{"formula": "magnesium chromium cadmium oxide Mg₂Cr₃CdO₁₂", "sg": "F4̄3m, no. 216", "xc": "ML-HSE", "predicted band gap [eV]": 3.88}
{"formula": "SrMgSiSnP₂", "sg": "P3m1, no. 156", "xc": "ML-HSE", "predicted band gap [eV]": 0.27}